Estimated by a model fitted to DFT

formula  system  method  result
monoclinic HfO2  Li on the Hf site beside Ca replacing a Hf atom  estimated HSE06  binding energy evaluated at mid-gap -1.05 eV
3C-SiC  one O atom in place of a host C atom adjacent to S substituting for C  estimated HSE06  binding energy for all-neutral constituents 1 eV